Properties predicted by machine learning for possibly hypothetical materials:

ML-r²SCAN+rVV10 run on Ir(100) on top of KYS₂(101̄4), fit 2 (remark: this method failed a lab check) finished: work of interfacial separation = 1.8 J m-2
ML-r²SCAN+rVV10 run on Ca₄As₂O(001) on top of Sb₂Se₃(100) (remark: this method failed a lab check) finished: work of interfacial separation = 0.5 J m-2
ML-r²SCAN+rVV10 run on NiAs(101̄1) on top of SrTe(100) (remark: this method failed a lab check) finished: work of interfacial separation = 1.0 J m-2
ML-r²SCAN+rVV10 run on LiF(100) on top of Cu₃TaSe₄(100) (remark: this method failed a lab check) finished: work of interfacial separation = 0.4 J m-2
ML-r²SCAN+rVV10 run on BaAl₂O₄(0001) on top of YOF(0001) (remark: this method failed a lab check) finished: work of interfacial separation = 1.0 J m-2
ML-r²SCAN+rVV10 run on BP(110) on top of Rh₂O₃(001), fit 4 (remark: this method failed a lab check) finished: work of interfacial separation = 3.1 J m-2
ML-r²SCAN+rVV10 run on Y₂O₃(110) on top of CuRhO₂(101̄4) (remark: this method failed a lab check) finished: work of interfacial separation = 1.8 J m-2
ML-r²SCAN+rVV10 run on NbB(111) on top of La₂Hf₂O₇(110) (remark: this method failed a lab check) finished: work of interfacial separation = 1.2 J m-2
ML-r²SCAN+rVV10 run on V₂O₅(001) on top of Rb₂O(110), fit 4 (remark: this method failed a lab check) finished: work of interfacial separation = 1.2 J m-2
ML-r²SCAN+rVV10 run on Au(110) on top of TaB(111) (remark: this method failed a lab check) finished: work of interfacial separation = 3.2 J m-2
ML-r²SCAN+rVV10 run on hexagonal YSi₂(101̄0) on top of CaTe(100) (remark: this method failed a lab check) finished: work of interfacial separation = 0.5 J m-2
ML-r²SCAN+rVV10 run on Cu₆Sn₅(001) on top of hexagonal Co(0001) (remark: this method failed a lab check) finished: work of interfacial separation = 2.8 J m-2
ML-r²SCAN+rVV10 run on Er(0001) on top of La₂SiO₅(100) (remark: this method failed a lab check) finished: work of interfacial separation = 1.4 J m-2
ML-r²SCAN+rVV10 run on Im-3m Mo(111) on I-43d Bi4Si3O12(110) (remark: this method failed a lab check) finished: work of interfacial separation = 2.1 J m-2
ML-r²SCAN+rVV10 run on P-4m2 InGaAs2(100) [zincblende (110)] on R-3c GaBO3(10-11) (remark: this method failed a lab check) finished: work of interfacial separation = 0.7 J m-2
ML-r²SCAN+rVV10 run on NiBr₂(0001) on top of rhombohedral CuAlO₂(011̄2) (remark: this method failed a lab check) finished: work of interfacial separation = 0.4 J m-2